Approximate values from a learned model for known or invented materials (not first-principles results)

Calculations on Li₂CO₃(001) (zabuyelite type) with an Ag(001) overlayer with ML-r2SCAN+rVV10 (remark: this method failed a lab check) yield a work of separation of 0.4 J m⁻².
Calculations on MoSi-terminated Mo₃Si(001) (A15 type) with a TiN(001) overlayer with ML-r2SCAN+rVV10 (remark: this method failed a lab check) yield a work of separation of 2.3 J m⁻².
Calculations on ZnAl₂O₄(001) (spinel type) with a V(110) overlayer with ML-r2SCAN+rVV10 (remark: this method failed a lab check) yield a work of separation of 1.7 J m⁻².
With ML-r2SCAN+rVV10, we obtain for C-terminated MoC(0001) (tungsten carbide type) with an Ag(111) overlayer (remark: this method failed a lab check) a work of separation of 2.7 J m⁻².
Calculations on Ca-terminated CaZrO₃(010) (orthorhombic perovskite type) with a Rh(111) overlayer with ML-r2SCAN+rVV10 (remark: this method failed a lab check) yield a work of separation of 1.3 J m⁻².
With ML-r2SCAN+rVV10, we obtain for GaN(101̄0) (wurtzite type) with an Au(111) overlayer (remark: this method failed a lab check) a work of separation of 1.6 J m⁻².
With ML-r2SCAN+rVV10, we obtain for Si-terminated Mo₃Si(110) (A15 type) with an Au(111) overlayer (remark: this method failed a lab check) a work of separation of 2.6 J m⁻².
Calculations on VB(111) (CrB type) with an Au(001) overlayer with ML-r2SCAN+rVV10 (remark: this method failed a lab check) yield a work of separation of 3.0 J m⁻².
With ML-r2SCAN+rVV10, we obtain for Ti-terminated Ti₃AlC₂(0001) (312 MAX type) with an Al(111) overlayer (remark: this method failed a lab check) a work of separation of 3.7 J m⁻².
Calculations on ZrO₂(1̄11) (baddeleyite structure) with an Al₃Sc(111) overlayer with ML-r2SCAN+rVV10 (remark: this method failed a lab check) yield a work of separation of 1.2 J m⁻².
With ML-r2SCAN+rVV10, we obtain for O-terminated PtCoO₂(011̄1) (delafossite type) with a W(110) overlayer (remark: this method failed a lab check) a work of separation of 3.8 J m⁻².
With ML-r2SCAN+rVV10, we obtain for TaN(110) (rock salt structure) with a Li(110) overlayer (remark: this method failed a lab check) a work of separation of 2.6 J m⁻².